Task: estimate the ML-r2SCAN with HSE06 band edges result for a native Al interstitial in Dy3AlS6 (P-1, triclinic) (under the most favorable growth conditions for the defect) (remark: further charges may be stable).
Answer: formation energy with the Fermi level at midgap 0.91 eV

Q: What does ML-r2SCAN give for a-SiO2/a-HfO2 (oxide layer: 50% Be + 50% Yb) (remark: a learned potential made the glass; this method failed a lab check; the HfO2 is largely crystalline)?
A: The Vth shift is -0.139 V.

Task: estimate the ML-r2SCAN result for Li2AgSb (F-43m) (remark: without LO-TO splitting).
Answer: highest optical phonon frequency at Γ 302 cm⁻¹

Q: What does ML-r2SCAN give for CsBF4 (Pnma)?
A: The compression modulus is 16.6 GPa.

Q: What does ML-HSE06 + spin-orbit coupling give for InAs1−xPx (x = 0.4375)/CdS1−xSex (x = 0.3125), pseudomorphic on In0.125Al0.875Sb(001) (remark: this method failed a lab check)?
A: The band offset CBM(second layer) − CBM(first layer) is 0.23 eV.

Q: What does ML-r2SCAN give for a neutral Sc vacancy defect in ScPS (Pnma, orthorhombic) (in the scandium-rich limit)?
A: The energy of formation is 6.30 eV.

Task: estimate the ML-HSE06 + spin-orbit coupling result for InxAl1−xSb (x = 0.75)/In0.5625Al0.3125Ga0.125Sb, pseudomorphic on In0.9375Ga0.0625Sb(001) (remark: this method failed a lab check).
Answer: band offset VBM(first layer) − VBM(second layer) -0.03 eV

Q: What does ML-r2SCAN give for platinum dissolved at low concentration in β-tungsten?
A: The solution energy relative to the elemental solute is -0.06 eV.